Surrogate-model predictions

surrogate r2SCAN+rVV10 predicts that Cs(110)/ZnRh2O4(110) (remark: this method failed a lab check: work of separation) has an ideal work of separation of 1.64 J m⁻². surrogate r2SCAN+rVV10 gives Y3Ge4(001)/Pt(111) an ideal work of separation of 3.92 J m⁻². surrogate r2SCAN+rVV10 gives Co2MnSi(110)/PdSe2(001) (remark: this method failed a lab check: work of separation) an ideal work of separation of 1.7 J m⁻². surrogate r2SCAN+rVV10 predicts that Fm-3m AgBr(100) on C2/m Al2O3(100) has an ideal work of separation of 0.43 J m⁻². surrogate r2SCAN+rVV10 predicts that Nb3Au(111)/Pt(111) has an ideal work of separation of 5.22 J m⁻². surrogate r2SCAN+rVV10 predicts that ZrGe2(021)/YB6(110) has an ideal work of separation of 2.11 J m⁻². surrogate r2SCAN+rVV10 gives Li(110) on V2C(110) (ζ-Fe2N structure) (remark: this method has passed no lab check, and failed one on pairs that react) an ideal work of separation of 2.24 J m⁻². surrogate r2SCAN+rVV10 gives P6222 TaGe2(10-11) on P63/mmc Er(0001) an ideal work of separation of 3.24 J m⁻².